ML estimates (not simulated directly)

| Compound | Space group | Case | Theory | Remark | Result |
|---|---|---|---|---|---|
| Co3O4 (110) on a ZnTe (100) substrate, coincidence cell 2 | - | - | ML-r2SCAN+rVV10 with HSE06 band edges | - | valence offset (film less substrate) -1.62 eV |
| tetragonal SrCuMg30O32(001) slab | P4/mmm, no. 123 | - | ML-DFT-r2SCAN | - | ionization potential 3.61 eV |
| rhombohedral ordered In0.875Ga0.125Se | R3m, no. 160 | Se antisite on the In site, in the growth limit that most favours this defect | ML-r2SCAN with HSE06 band edges | further charges may be stable | formation energy with Fermi level in mid gap 2.07 eV |
| CsSmGeSe4 | P212121 | - | ML-r2SCAN+rVV10 | - | hole mass 1.03 m_e |
| crystalline Ta3V/amorphous ZrO2 interface | - | - | ML-DFT-r2SCAN | a learned potential made the glass; this method failed a lab check | effective work function 3.68 eV |
| tetragonal Ni2PtAl2Ge | P4/mmm, no. 123 | - | ML-DFT-r2SCAN | - | predicted band gap 0.00 eV |
| Mo2AuSeS2 | P3m1 | - | ML-r2SCAN+rVV10 | without LO-TO splitting | highest zone-center phonon 448 cm-1 |
| Pt(001) on B-ended MoB2(0001) (rhombohedral MoB2 structure) | - | - | ML-r2SCAN+rVV10 | this method failed a lab check | work of separation 4.30 J/m² |
| Fe (110)/PbF2 (110) interface | - | - | ML-r2SCAN+rVV10 with HSE06 band edges | - | electron barrier 2.22 eV |
| orthorhombic Li3CuMn8O16 | Pmm2, no. 25 | - | ML-r2SCAN+U | without LO-TO splitting | highest zone-center phonon 674 cm-1 |
| TiO2 (112) [I41/amd] contacted by Ti (0001) | - | - | ML-r2SCAN+rVV10 with HSE06 band edges | this method failed a lab check | electron barrier 0.12 eV |
| NaLi2YGa15 | R-3m | - | ML-DFT-r2SCAN | - | resistivity at 300 K 38.4 μΩ cm |
| orthorhombic Ag8GeS6 | Pna21, no. 33 | F substituting for S, in the growth limit that most favours this defect | ML-r2SCAN with HSE06 band edges | further charges may be stable | formation energy with Fermi level in mid gap 0.49 eV |
| orthorhombic Sr3Cu2O5(001) slab | Immm, no. 71 | from the bulk band edges | ML-DFT-HSE06 | - | ionization potential 3.78 eV |
| triclinic As16S17 | P1, no. 1 | - | ML-DFT-HSE06 | - | predicted band gap 2.53 eV |
| P63/mmc MoTe2(0001) on I-43m Ca4Al6O13(100) | - | - | ML-r2SCAN+rVV10 with HSE06 band edges | - | valence offset (film less substrate) 1.45 eV |